Cr$_{2}$FeTe$_{4}$ (#12), paired Cr-on-Fe and Fe-on-Cr antisites, charge: 0 by ML-r2SCAN -> formation energy of a pair of neighbouring anti-site defects 0.20 eV
bilayer TiSe$_{5}$ by ML-r2SCAN+rVV10 (remark: this method failed a lab check) -> work of separation 0.288 J m-2
NbZrInO$_{6}$ (#102) by ML-r2SCAN -> optical permittivity ε$_{opt}$ 4.97
Zn$_{3}$Cu$_{2}$Ce(10-11) surface (#191) by ML-r2SCAN -> E$_{vac}$ − E$_{F}$ 3.85 eV
amorphous P$_{17}$As$_{53}$S$_{8}$Ge$_{22}$ by ML-r2SCAN+rVV10 (remark: a learned potential made the glass) -> formation energy relative to the pure elements 0.08 eV atom⁻¹
amorphous Hf60Y25P15 oxide by ML-r2SCAN (remark: a learned potential made the glass) -> low-frequency dielectric constant 15.9
As$_{2}$S$_{3}$ (#14), at 300 K by ML-r2SCAN+rVV10 -> isotope-pure lattice thermal conductivity (LTC) 3.3 W/(m K)
amorphous Sb26Ge4Nb70 by ML-r2SCAN+rVV10 (remark: a learned potential made the glass) -> modulus of elasticity in tension 117 GPa
KMo2SbO8 (C2/c), (001) surface by ML-r2SCAN -> surface energy σ 0.25 J m-2
ZnZr$_{5}$Sb$_{3}$ (#193) by ML-r2SCAN -> average linear thermal expansivity at T = 300 K 9.4 10⁻⁶/K
Hf5Rh2In4 (Pbam), (001) surface by ML-RPBE -> ΔE_H (RPBE) -0.71 eV
K10RbTl3PbBr24 (C2/m) by ML-HSE06 -> estimated E$_{gap}$ 1.76 eV
ReZr/SiO$_{2}$ interface by ML-r2SCAN (remark: a learned potential made the glass; this method failed a lab check) -> metal gate effective work function 3.60 eV
Pm-3m ZrRh3(100) on Fd-3m ZnGa2O4(100) by ML-r2SCAN+rVV10 (remark: this method failed a lab check) -> work of separation 3.16 J m-2
Co$_{3}$Hf$_{2}$Ge$_{4}$ (#62) by ML-r2SCAN -> formation energy -0.44 eV atom⁻¹
GaAs$_{0.0625}$P$_{0.9375}$–Al$_{0.25}$Ga$_{0.75}$As$_{0.125}$P$_{0.875}$ heterointerface on GaP(001) by ML-HSE06 with spin–orbit coupling (remark: this method failed a lab check) -> CBO (Al$_{0.25}$Ga$_{0.75}$As$_{0.125}$P$_{0.875}$ relative to GaAs$_{0.0625}$P$_{0.9375}$) -0.15 eV
amorphous Ge25As18Te57 by ML-r2SCAN+D3 (remark: a learned potential made the glass) -> energy of formation (E$_{form}$) 0.08 eV atom⁻¹
Rb3Pb2NbS6 (C2/m) by ML-r2SCAN -> valence-band hole effective mass 0.59 m0
HgCoEu (#129) by ML-r2SCAN -> bulk modulus B 47.8 GPa
amorphous Te57Se26Ti14Ba3 oxide by ML-r2SCAN+rVV10 (remark: a learned potential made the glass) -> modulus of elasticity in tension 47.3 GPa
Sc$_{3}$GeC$_{2}$(20-23) surface (#194) by ML-r2SCAN+rVV10 -> surface energy σ 1.77 J m-2
trigonal CuScS$_{2}$(11-20) on tetragonal InGaAs$_{2}$(100) [zincblende (110)] by ML-r2SCAN+rVV10 (remark: this method failed a lab check) -> work of separation 0.68 J m-2
VPt$_{2}$/Ge(111) by ML-r2SCAN -> specific interfacial energy 0.45 J m-2
TaSnCaNaN$_{4}$ (#160) by ML-r2SCAN+rVV10 -> effective mass of electrons 0.40 m0
CdAg$_{2}$SiTeS$_{3}$ (#8), at 300 K by ML-r2SCAN -> isotope-pure lattice thermal conductivity (LTC) 0.61 W/(m K)
PtZrC (#123) by ML-r2SCAN, quasi-harmonic to first order -> r²SCAN orientation-averaged coefficient of linear thermal expansion at 300 K 7.0 10⁻⁶/K
RbCd2As3Cl4 (C2/c) by ML-r2SCAN -> formation energy -1.10 eV atom⁻¹
Hg$_{2}$Ca$_{3}$Se$_{5}$ (#5), point defect V$_{\mathrm{Hg}}$ by ML-HSE06 (remark: further charges may be stable) -> charge-state transition level (0/1-) referenced to the VBM 0.91 eV
CsB3O5 (C2/c), at 300 K by ML-r2SCAN -> isotope-pure lattice thermal conductivity (LTC) 2.81 W/(m K)
AgV$_{3}$N (#63) by ML-r2SCAN -> room-temperature resistivity 82 μΩ·cm
CrV$_{3}$AlLiO$_{8}$ (#74) by ML-r2SCAN+U -> estimated E$_{gap}$ 0.94 eV
Re$_{5}$WSc$_{3}$(0001) surface (#166) by ML-PBEsol -> surface energy σ 2.82 J m-2